Calculated results with some random noise added

approximate HSE06 run on h-BN, Mg incorporated on the B sublattice neighboring Be incorporated on the B sublattice (remark: Be_B–Mg_B(+2) can rearrange into a lower defect) finished: binding energy (positive if they attract) (Be_B(0) + Mg_B(+1) + h⁺ → Be_B–Mg_B(+2)) = 1.02 eV